Estimates, from a fitted model

# ML-estimated fundamental band gap [electron-volts]; ML-estimated modulus of rigidity [GPa]; ML-estimated highest phonon frequency [cm^-1]
TlSiTe3 0.93, 10, 468
CsGdAs4O12 (P21/c) 4.61, 26, 964
GeS1.24Se0.76 2.76, 12, 411
KCu3Se2 1.20, 16, 218
Lu0.68Pr0.32VO4 3.48, 49, 906
GdIO4 4.21, 34, 754
Cu2GeSe1.4S1.6 1.34, 27, 376
K2VLiS4 2.19, 9, 524
PdGa5Te8 0.99, 18, 252
SrSb2Se4 1.12, 16, 213
LaNdO3 5.06, 59, 557
La2B2SPdSe6 1.59, 21, 796
Tl2Te0.8Se0.2 0.26, 11, 124
CsLi0.4W1.6O6 3.63, 28, 1028
KScN0.2S1.8 2.43, 32, 468
Ca2YSbO6 4.17, 79, 726